Estimated by a model fitted to DFT

P63/mmc TaS2(0001) on Pm-3m Ti3AlC(111)
functional: estimated r²SCAN+rVV10
work of separation (WoS): 2.73 J m-2

tetragonal FeNi(001)/cubic Cs(100)
functional: estimated r²SCAN+rVV10
work of separation (WoS): 0.81 J m-2